Surrogate-model predictions

According to ML-estimated r2SCAN+rVV10, the diamond-type C(111)–CoAl(110) interface (remark: this method failed its lab check) has an ideal work of separation (W_sep) of 1.76 J/m2.